Estimated by a model fitted to DFT

Task: estimate the surrogate DFT-HSE06 result for O migration by the vacancy mechanism in SiC (F-43m) (3C, on C's site, paired with a vacancy of C, charge -2).
Answer: migration barrier 3.88 eV

Task: estimate the surrogate DFT-r2SCAN result for Geᵢ diffusion in Cu₂O (Pn3̄m) (cuprite, q=+4).
Answer: migration barrier 0.89 eV

Task: estimate the ML-DFT-HSE06 result for the niobium–vacancy pair moving on the zirconium sublattice in ZrO₂ (P4₂/nmc) (tetragonal, q=-3).
Answer: migration barrier 3.46 eV

Q: What does estimated DFT-r2SCAN give for Geᵢ diffusion in AlN (P6₃mc) (wurtzite, q=-2)?
A: The migration barrier is 1.6 eV.

Q: What does ML-predicted DFT-HSE06 give for the oxygen–vacancy pair moving on the tellurium sublattice in CdTe (F4̄3m) (zinc-blende, q=0)?
A: The migration barrier is 1.71 eV.

Q: What does surrogate DFT-r2SCAN give for Ge migration by the interstitial mechanism in BAs (F-43m) (zinc-blende, charge +2)?
A: The migration barrier is 2.12 eV.

Q: What does ML-estimated DFT-r2SCAN give for Tiᵢ diffusion in Si (Fd3̄m) (diamond-cubic, q=+2)?
A: The migration barrier is 1.48 eV.

Task: estimate the ML-predicted DFT-HSE06 result for Feᵢ diffusion in C (Fd3̄m) (diamond-cubic, q=0).
Answer: migration barrier 1.2 eV

Q: What does ML-predicted DFT-HSE06 give for the phosphorus–vacancy pair moving on the arsenic sublattice in AlAs (F4̄3m) (zinc-blende, q=-1)?
A: The migration barrier is 2.5 eV.

Q: What does ML-predicted DFT-HSE06 give for Fe migration by the interstitial mechanism in ZnTe (F-43m) (zinc-blende, charge 0)?
A: The migration barrier is 0.41 eV.